Output of a DFT surrogate for possibly hypothetical materials (not first-principles results).

ML-r²SCAN+rVV10 run on 2L-Co2Al2Se5 (remark: this method failed a lab check) finished: work of adhesion = 0.280 J/m²
ML-r²SCAN+rVV10 run on 2L-HgBr3 (remark: this method failed a lab check) finished: work of adhesion = 0.236 J/m²
ML-r²SCAN+rVV10 run on 2L-SrBr2O4 (remark: this method failed a lab check) finished: work of adhesion = 0.370 J/m²
ML-r²SCAN+rVV10 run on 2L-TcO3F (remark: this method failed a lab check) finished: work of adhesion = 0.277 J/m²